All results below come from a machine-learned surrogate that estimates what the named method would give; none is a calculation or measurement. Some random noise has been added.

The estimated r2SCAN prediction for the relaxed work of separation (impurity left on the energetically preferred surface) of the Pb(001)/tugarinovite-type WO2(111) junction incorporating 2.7 atoms/nm² of S (remark: not checked against measurements) is 0.71 J/m2.
Checked the estimated HSE06 neutral complex binding energy for the nearest-neighbour pair of Ba at a site normally held by W and the Ni_W substitutional defect in monolayer WSe2 and got 1.2 eV.
Entry for one B atom in place of a host Si atom at the buried interface of Ca2N-covered Si(111) (remark: an idealized interface): estimated r2SCAN minimum segregation energy (interface minus semiconductor interior, at the most favourable site) = -0.4 eV.
According to estimated r2SCAN, the interfacial work of separation (both surfaces relaxed, impurity retained by the one that binds it more strongly) for an interface holding 1/2 ML of O between Cu(111) and ZrO2(101) (tetragonal zirconia structure) (remark: not checked against measurements) equals about 1.08 J/m2.
Estimated HSE06 binding energy for Na on the Ga sublattice adjacent to the Al_Ga substitutional defect in GaP (F-43m) (remark: all defects neutral): about -0.01 eV.
As for Pt on a host lattice site and a substitutional Hf atom on neighbouring sites in germanium, the binding energy (neutral pair relative to its separate neutral parts, positive if bound) with estimated HSE06 comes out at 1.4 eV.
Estimated r2SCAN+rVV10 predicts the interfacial work of separation (both surfaces relaxed, impurity retained by the one that binds it more strongly) for Cu(111) in contact with VB(101) (CrB structure) across an interface containing 8.9 atoms of C per square nanometre (remark: this method has passed no lab check, and failed one on pairs that react) to be about 2.8 J/m².
Property: pair binding strength (energy by which the neutral pair lies below its separate neutral constituents); system: the Ru_i defect next to the Mg_Si substitutional defect in Si2N2O (Cmc21); estimated HSE06 value: 6.4 eV.
